Predictions of a model fitted to DFT:

We ran ML-r²SCAN on Al2RuO6 [P-31m] and found that its plasma frequency is 1.85 eV.

We ran ML-r²SCAN on BaSc14Zn2Sn7 [Amm2] and found that its plasma frequency is 1.59 eV.

We ran ML-r²SCAN on Y2Si2Cu [C2/m] and found that its plasma frequency is 2.61 eV.

When LaIrPtGe2 [P4/nmm] is calculated with ML-r²SCAN, the plasma frequency is 3.97 eV.